## crystalline ScZrC2/amorphous Al2O3, interfacial oxygen 7 nm⁻²
ML-r2SCAN meta-GGA results
remark: a learned potential made the glass
unrelaxed work of separation: 1.91 J/m²

## Na2CaSi (F-43m)
ML-DFT (PBEsol) results
bulk modulus: 30.3 GPa

## Pt(111) bonded to TaB(111)
ML-r²SCAN+rVV10 results
remark: this method failed a lab check
work of separation: 5.00 J/m²

## a-Si0.82Sc0.18OxNy (N/(N+O) = 0.28)
ML-r2SCAN meta-GGA results
remark: a learned potential made the glass
formation energy: -2.44 eV/atom

## monoclinic NdSe2(100) on tetragonal Cu2WS4(001)
ML-r²SCAN+rVV10 with HSE06 band edges results
remark: 4f levels left out
valence offset (film less substrate): 1.14 eV

## Ag alloyed with Li (T = 700 K)
ML-r2SCAN meta-GGA results
free energy of segregation to grain boundaries: -0.09 eV

## Nb2W2O11 (P43)
ML-r²SCAN+rVV10 results
estimated band gap: 2.40 eV

## Ti2Pd3 on Si(110)
ML-r²SCAN with HSE06 band edges results
remark: this method failed a lab check
electron barrier: 0.53 eV

## Zr4PdAu (P4/mmm)
ML-r2SCAN meta-GGA results
shear modulus: 45.3 GPa

## Ba3La(CN2)2F5 (Cm), barium diffusion via vacancies, ion charge: 2, path: the easiest
ML-HSE06 on a learned potential's paths results
migration barrier: 0.95 eV

## Sr2MgReO6 (C2/m)
ML-HSE06 hybrid DFT results
estimated band gap: 0.92 eV

## Y5Mg2Fe2 (Cmce), (110) facet
ML-r2SCAN meta-GGA results
surface energy: 0.98 J/m2